1. non-crystalline TeO2-SiO2-SnO2 (molar ratio 48:33:19): ML-r²SCAN (remark: a learned potential made the glass) static dielectric constant 11.7
2. SrMgTe2 (space group R-3m), (10-14) surface: ML-r²SCAN ionization energy 4.81 eV
3. amorphous As56Ti17Al15Mg12 oxide: ML-HSE06 (remark: a learned potential made the glass) estimated gap with tail states 4.41 eV
4. IrMnZn2 (space group Fm-3m), paired Ir-on-Mn and Mn-on-Ir antisites, charge: 0: ML-r²SCAN energy to exchange two nearby atoms 0.55 eV
5. CeAgKF6 (11-20) surface (space group P-3), from the bulk band edges: ML-HSE06 ionization energy 7.76 eV
6. Fe2SiF8 (space group C2/m): ML-r2SCAN+U hole mass 41 m_e
7. In0.4375Ga0.5625As0.5Sb0.5/In0.6875Al0.3125As0.1875Sb0.8125 on InAs(001): ML-HSE06 + SOC (remark: this method failed a lab check) hole barrier from the first layer into the second -0.20 eV
8. AlNb4Ti4 (space group Fmmm), neutral titanium monovacancy, μ_Ti at the Ti-rich limit: ML-r²SCAN defect formation energy 2.19 eV
9. crystalline Lu on amorphous HfSiO4: ML-r²SCAN (remark: a learned potential made the glass) unrelaxed work of separation 4.01 J/m²
10. amorphous Co63B32Si5: ML-r²SCAN (remark: a learned potential made the glass) formation energy -0.06 eV/atom
11. non-crystalline As36P42Se22 (at.%): ML-r2SCAN+rVV10 (remark: a learned potential made the glass) Young's modulus 23.9 GPa
12. PbZr2BaSe3O3 (space group Imma): ML-r²SCAN energy of formation -2.41 eV/atom
13. Rh(111)/MgO(001) interface: ML-r2SCAN+rVV10 with HSE06 band edges electron barrier 3.89 eV
14. ScLi2O2F (space group Pmmn): ML-r2SCAN and HSE06 electronic permittivity 3.03
15. HfPdAg (space group C2/m), Pd and Ag on each other's sites, charge: 0: ML-r²SCAN energy to exchange two nearby atoms 0.44 eV
16. film of PtSn on a-SiO2: ML-r²SCAN (remark: a learned potential made the glass) unrelaxed work of separation 0.07 J/m²
17. Ba2Zn4InSi3 (space group P-4m2): ML-r²SCAN energy of formation -0.33 eV/atom
18. non-crystalline Ta2O5–SiO2–Al2O3 (56 mol% Ta2O5, 40 mol% SiO2, 4 mol% Al2O3): ML-r2SCAN+rVV10 (remark: a learned potential made the glass) Young's modulus 81 GPa
19. CaSc3PSe2S (space group P2/m), (011) surface: ML-r²SCAN work function 3.12 eV
20. Ga2HgGeP4 (110) surface (space group Pmn2_1): ML-r²SCAN ionization energy 5.44 eV
21. Ru6Bi6Ni2In4O31 (space group P-1): ML-r²SCAN energy of formation -1.33 eV/atom
22. PtS2 (space group P-3m1), substitutional nitrogen on the sulfur site: ML-r2SCAN+rVV10 with HSE06 band edges (remark: further charges may be stable) transition level above valence band (0/-1) 0.86 eV
23. InIr2 (space group Fd-3m): ML-r²SCAN energy of formation -0.08 eV/atom
24. WYBaNaO6 (100) surface (space group F-43m): ML-r²SCAN ionization energy 4.63 eV
25. SnTa11B4C6 (space group Pmmn): ML-r²SCAN bulk modulus 281 GPa
26. CoSr2AsN (101) surface (space group P4/mmm): ML-RPBE adsorption energy of O by RPBE -0.74 eV
27. ScCuSrTe3 (space group C2/m): ML-r²SCAN estimated band gap 0.38 eV
28. non-crystalline SiO2–SrO (56 mol% SiO2, 44 mol% SrO): ML-r²SCAN (remark: a learned potential made the glass) estimated gap with tail states 4.28 eV
29. non-crystalline Al0.71La0.15Ba0.14ON0.28: ML-r2SCAN+rVV10 (remark: a learned potential made the glass) density 4.15 g/cm³
30. NiCoTi2 (111) surface (space group Amm2): ML-BEEF-vdW, on RPBE's structures adsorption energy of O by BEEF-vdW -2.25 eV
31. non-crystalline P0.59Ge0.41O1.1N0.8: ML-r2SCAN+rVV10 (remark: a learned potential made the glass) Young's modulus 94 GPa
32. GaP0.25As0.75/Ge0.8125Si0.1875 grown on GaAs(001): ML-HSE06 + SOC (remark: this method failed a lab check) hole barrier from the first layer into the second -0.48 eV